# Surrogate-model predictions for known or invented materials (not calculations)

[ML-r2SCAN] O-terminated diamond (111) with a Hf3Si2 overlayer: interface energy = -5.72 J/m2